CuAu(101) on AlF3(11−20) (rhombohedral trifluoride structure) | ML-r2SCAN+rVV10 with HSE06 band edges | barrier height ΦBn: 1.93 eV
Sr (111) bonded to Sr-terminated orthorhombic perovskite-structured SrHfO3 (101) | ML-r2SCAN+rVV10 with HSE06 band edges | barrier height ΦBn: 1.26 eV
Pd (001) bonded to wurtzite-structured AlN (10−10) | ML-r2SCAN+rVV10 with HSE06 band edges | barrier height ΦBn: 3.61 eV
Cr (110) bonded to rhombohedral oxyfluoride-structured YOF (0001) | ML-r2SCAN+rVV10 with HSE06 band edges | barrier height ΦBn: 2.37 eV
Ag (111) bonded to scheelite-structured BaWO4 (001) | ML-r2SCAN+rVV10 with HSE06 band edges | barrier height ΦBn: 2.16 eV
TiAl (101) bonded to M′-fergusonite-structured YTaO4 (010) | ML-r2SCAN+rVV10 with HSE06 band edges | barrier height ΦBn: 0.96 eV
Ta(110) on YVO4(110) (zircon structure) | ML-r2SCAN+rVV10 with HSE06 band edges | barrier height ΦBn: 0.36 eV
Cu(001) on KTaO3(110) (cubic perovskite structure) | ML-r2SCAN+rVV10 with HSE06 band edges | barrier height ΦBn: -0.38 eV
Ag (001) bonded to ilmenite-structured ZnTiO3 (0001) | ML-r2SCAN+rVV10 with HSE06 band edges | barrier height ΦBn: 2.00 eV
Mg(0001) on BeAl2O4(101) (olivine structure) | ML-r2SCAN+rVV10 with HSE06 band edges | barrier height ΦBn: 3.56 eV
In (101) bonded to baryte-structured BaSO4 (001) | ML-r2SCAN+rVV10 with HSE06 band edges | barrier height ΦBn: 3.70 eV
Ru (0001) bonded to sinoite-structured Si2N2O (110) | ML-r2SCAN+rVV10 with HSE06 band edges | barrier height ΦBn: 4.23 eV
Sb (0001) bonded to rock salt-structured LiF (001) | ML-r2SCAN+rVV10 with HSE06 band edges | barrier height ΦBn: 6.32 eV
Sb (0001) bonded to Ca-terminated orthorhombic perovskite-structured CaSnO3 (010) | ML-r2SCAN+rVV10 with HSE06 band edges | barrier height ΦBn: 1.58 eV
Sr (111) bonded to orthorhombic perovskite-structured LaInO3 (100) | ML-r2SCAN+rVV10 with HSE06 band edges | barrier height ΦBn: 0.67 eV
Ir (001) bonded to M′-fergusonite-structured YTaO4 (−111) | ML-r2SCAN+rVV10 with HSE06 band edges | barrier height ΦBn: 2.42 eV
Pb (111) bonded to Sn-terminated orthorhombic perovskite-structured CaSnO3 (010) | ML-r2SCAN+rVV10 with HSE06 band edges | barrier height ΦBn: 1.20 eV
Na (110) bonded to ZrO2-terminated cubic perovskite-structured BaZrO3 (001) | ML-r2SCAN+rVV10 with HSE06 band edges | barrier height ΦBn: 0.13 eV
Mo (110) bonded to Ca-terminated orthorhombic perovskite-structured CaSnO3 (010) | ML-r2SCAN+rVV10 with HSE06 band edges | barrier height ΦBn: 0.07 eV
Al (001) bonded to lithiophosphate-structured Li3PO4 (110) | ML-r2SCAN+rVV10 with HSE06 band edges | barrier height ΦBn: 4.06 eV
Pb(111) on KBr(110) (rock salt structure) | ML-r2SCAN+rVV10 with HSE06 band edges | barrier height ΦBn: 2.38 eV
Sr (111) bonded to scheelite-structured LiYF4 (112) | ML-r2SCAN+rVV10 with HSE06 band edges | barrier height ΦBn: 2.11 eV
Pb (001) bonded to scheelite-structured HfGeO4 (112) | ML-r2SCAN+rVV10 with HSE06 band edges | barrier height ΦBn: 2.90 eV
Cu3Au (111) bonded to delafossite-structured CuAlO2 (01−12) | ML-r2SCAN+rVV10 with HSE06 band edges | barrier height ΦBn: 1.75 eV
TiAl (101) bonded to olivine-structured BeAl2O4 (101) | ML-r2SCAN+rVV10 with HSE06 band edges | barrier height ΦBn: 3.96 eV
Ag(001) on MgSiN2(100) (β-NaFeO2 structure) | ML-r2SCAN+rVV10 with HSE06 band edges | barrier height ΦBn: 3.41 eV
Mg(0001) on SrF2(111) (fluorite structure) | ML-r2SCAN+rVV10 with HSE06 band edges | barrier height ΦBn: 2.14 eV
Ru (0001) bonded to berlinite-structured AlPO4 (10−12) | ML-r2SCAN+rVV10 with HSE06 band edges | barrier height ΦBn: 2.88 eV
In (101) bonded to Pb-terminated tetragonal perovskite-structured PbTiO3 (100) | ML-r2SCAN+rVV10 with HSE06 band edges | barrier height ΦBn: 1.08 eV
Pd (111) bonded to wurtzite-structured GaN (10−10) | ML-r2SCAN+rVV10 with HSE06 band edges | barrier height ΦBn: 1.77 eV
Ca (111) bonded to β-YF3-structured YF3 (111) | ML-r2SCAN+rVV10 with HSE06 band edges | barrier height ΦBn: 2.35 eV
Tl (0001) bonded to ZrO2-terminated cubic perovskite-structured BaZrO3 (001) | ML-r2SCAN+rVV10 with HSE06 band edges | barrier height ΦBn: 1.48 eV